Estimates, from a fitted model

Table. ML-estimated formation enthalpy [eV/atom].
FeI3 (iron iodide) | -0.30
F4Mn | -2.3
Li0.89In1.11 intermetallic | -0.27
Rb4PbO4 (rubidium lead oxide) | -1.4
Ag2GeO3 | -1.0
K6Hf3I3N13 | -0.75
K8GeTe6 | -1.0
BaH6C4O7 | -1.1
CuW3S7 | -0.70
CeZr2O6 (cerium zirconium oxide) | -3.7
Br2O5 | 0.03
CeMn2O6 (cerium manganese oxide) | -2.6
YbCu3 intermetallic | -0.16
Cl2Xe | -0.16
YNi3Sn9 intermetallic | -0.34
S4As2Te7 | -0.03
Si6Br4O2 | -0.9
Fe11Te6Se5 | -0.23
Sr3Ga2Br2O5 | -2.7
Cs3Sr3GdBr12 (cesium strontium gadolinium bromide) | -2.3
MgRu2 intermetallic | -0.01
Si7Pd3 | -0.30
SrSb (strontium antimonide) (Pbca, orthorhombic) | -1.1
B2Te(SrO2)6 | -2.9
AgH2 (silver hydride) | 0.22
Ce2Si17 (cerium silicide) | -0.22
Nb3Zn2 intermetallic | -0.12
Ge0.2Ca0.8S | -2.0
Al2Bi2AsCl15 | -1.2
BeB2O4 | -2.9
Rb3HgBr5 | -1.6
Co0.01Ru4.99Si3 (cobalt ruthenium silicide) | -0.48